Estimates for ideal, clean interfaces

| Compound | Functional | Work of separation [J/m²] |
|---|---|---|
| CoGe2(110) [Cmce]/ZrIr3(110) [Pm-3m] stack | surrogate r²SCAN+rVV10 | 4.5 |